Estimated by a model fitted to DFT

Sc2O3, +4 state of Ge on interstitial sites, bixbyite | ML-HSE06 | migration barrier: 2.06 eV